Machine-learning estimates, not calculations

Within ML-predicted hybrid DFT (HSE06), the Lu–I complex (Lu_Hf–I_O) in ferroelectric orthorhombic hafnium dioxide (remark: shallow levels aren't counted) is found to have a transition level above valence band (+2/0) of 1.24 eV. Within ML-estimated hybrid DFT (HSE06), the Cu–Te complex (Cuᵢ–Te_Si) in 3C-carborundum (F4̄3m, no. 216) (remark: shallow levels aren't counted) is found to have a transition level above valence band (+3/+1) of 1.13 eV. Within ML-hybrid DFT (HSE06), the Li–Al complex (Li_Hf–Al_Hf) in monoclinic ordered Hf₀.₅Zr₀.₅O₂ (Pc, no. 7) (atomically ordered alloy) (remark: shallow levels aren't counted) is found to have a transition level above valence band (-2/-4) of 2.05 eV. Within estimated hybrid DFT (HSE06), Fe on Al's site next to interstitial Cu in alpha-Al2O3 (R-3c) (remark: shallow levels aren't counted) is found to have a transition level above valence band (0/-1) of 6.66 eV. Within estimated hybrid DFT (HSE06), the Re–Hf complex (Re_Si–Hf_Si) in α-quartz silicon dioxide (P3₂21, no. 154) (remark: shallow levels aren't counted) is found to have a transition level above valence band (+1/0) of 4.21 eV. The C–C complex (Cᵢ–Cᵢ) in AlN (aluminium nitride) was studied in ML-estimated hybrid DFT (HSE06) (remark: shallow levels aren't counted), where its transition level above valence band (-1/-2) equals 4.2 eV. The Cu–Te complex (Cuᵢ–Te_Si) in Si (elemental silicon) was studied in estimated hybrid DFT (HSE06) (remark: shallow levels aren't counted), where its transition level above valence band (+2/+1) equals 0.32 eV. Within ML-estimated hybrid DFT (HSE06), the Zn–Nb complex (Zn_Ga–Nb_Ga) in GaN (gallium(III) nitride) (remark: shallow levels aren't counted) is found to have a transition level above valence band (+1/0) of 2.55 eV.